Calculated results with some random noise added

formula & space group & system & theory & remark & -1/-3 ionization level above the VBM [eV] \\
\hline
alpha-Al2O3 & R-3c & substitutional La on the Al site with the Ge_Al substitutional defect as its nearest neighbour & approximate HSE06 & some electrons of Ge_Al–La_Al(-3) may be the host's own & 6.78 \\